Estimated by a model fitted to DFT

- o-HfO2 (Pca21), substitutional S on the O site next to the C_O substitutional defect: ML-predicted HSE06 (remark: shallow levels aren't counted) E(+6/+4) − E_VBM 2.56 eV
- wurtzite AlN, substitutional Y on the Al site directly beside the O_N substitutional defect: ML-HSE06 (remark: shallow levels aren't counted) position of the +1/0 level above the VBM 4.93 eV
- InGaZnO4 (P2/m), one O atom in place of a host Zn atom paired with a single Ga atom replacing O at nearest-neighbour distance, an ordered alloy: ML-predicted HSE06 (remark: shallow levels aren't counted) transition level above valence band (+3/+1) 1.6 eV
- β-Ga2O3, single Cr interstitial and one Al atom in place of a host Ga atom side by side: estimated HSE06 (remark: shallow levels aren't counted) E(+3/+2) − E_VBM 1.39 eV
- Hf0.5Zr0.5O2 in hafnia's polar orthorhombic form, with Hf and Zr in alternate (001) planes, I on O's site next to La on Hf's site: surrogate HSE06 (remark: shallow levels aren't counted) transition level for 0/-2 relative to the VBM 4.92 eV
- zinc-blende AlAs, Fe in place of one Al atom next to a vacant As site: ML-estimated HSE06 (remark: shallow levels aren't counted) position of the 0/-1 level above the VBM 1.51 eV
- α-Al2O3, complex of substitutional F on the O sublattice and interstitial Cu: surrogate HSE06 (remark: shallow levels aren't counted) thermodynamic charge transition level (+2/0) from the valence band 6.23 eV
- alpha-quartz SiO2 (P3221), interstitial Li next to interstitial Li: ML-estimated HSE06 (remark: shallow levels aren't counted) ε(+2/0) above the valence band maximum 4.97 eV
- 4H-SiC, Cu_C-V_Si pair: surrogate HSE06 (remark: shallow levels aren't counted) thermodynamic charge transition level (-2/-3) from the valence band 2.8 eV
- bixbyite Sc2O3, interstitial N beside a F atom occupying an O site: surrogate HSE06 (remark: shallow levels aren't counted) E(+2/0) − E_VBM 2.21 eV
- bixbyite In2O3 (Ia-3), Sr_In substitutional defect and the La_In substitutional defect side by side: surrogate HSE06 (remark: shallow levels aren't counted) 0/-1 ionization level above the VBM 0.85 eV
- zircon, ZrSiO4, interstitial Zr atom and Ag occupying one Si site side by side: ML-HSE06 (remark: shallow levels aren't counted) (-2/-3) level measured from the valence band maximum 6.26 eV
- diamond (C), N at a C site paired with interstitial N: ML-predicted HSE06 (remark: shallow levels aren't counted) E(0/-1) − E_VBM 4.9 eV
- alpha-quartz GeO2 (P3121), Be substituting for Ge next to Cu occupying one Ge site: surrogate HSE06 (remark: shallow levels aren't counted) energy of the +1/0 transition above the valence band top 0.72 eV
- fluorite CaF2, complex of substitutional carbon on the fluorine sublattice and tantalum replacing a calcium atom: ML-predicted HSE06 (remark: shallow levels aren't counted) +6/+3 charge-state transition energy above the VBM 3.05 eV
- monoclinic ZrO2, 1NN complex of one C atom in place of a host O atom with the P_Zr substitutional defect: ML-predicted HSE06 (remark: shallow levels aren't counted) ε(+5/+3) referenced to the valence band edge 2.43 eV
- wurtzite GaN (P63mc), extra Cl atom between lattice sites and a single Ba atom replacing Ga on neighbouring sites: surrogate HSE06 (remark: shallow levels aren't counted) -1/-2 level, VBM-referenced 2.97 eV
- β-Si3N4, C on Si's site next to interstitial Mn: estimated HSE06 (remark: shallow levels aren't counted) transition level for +2/+1 relative to the VBM 1.46 eV
- MgO (Fm-3m), gallium on the magnesium site paired with a carbon atom at an interstitial site: estimated HSE06 (remark: shallow levels aren't counted) thermodynamic charge transition level (+2/+1) from the valence band 2.77 eV
- rhombohedral LaAlO3, complex of Cd in place of one La atom and Cl replacing an O atom: surrogate HSE06 (remark: shallow levels aren't counted) transition level above valence band (+2/+1) 0.29 eV
- 2H-MoS2 (P63/mmc), Y substituting for Mo next to an O interstitial: ML-estimated HSE06 (remark: shallow levels aren't counted) transition level above valence band (-1/-2) 0.8 eV
- rutile TiO2, N on the O sublattice as a nearest neighbour of an interstitial Li atom: ML-predicted HSE06 (remark: shallow levels aren't counted) energy of the +7/+6 transition above the valence band top 0.38 eV